Machine-learning estimates, not calculations

SiC [P63mc], Sc migration by the interstitial mechanism, 4H, charge +3 by ML-r²SCAN → migration barrier 2.3 eV